Machine-learning estimates, not calculations

[ML-estimated HSE] α-Al2O3 (R-3c), Fe on Al's site next to a vacancy of O: E_b (Fe_Al^{0} + V_O^{2+} → (Fe_Al–V_O)^{2+}, positive if bound) = 0.42 eV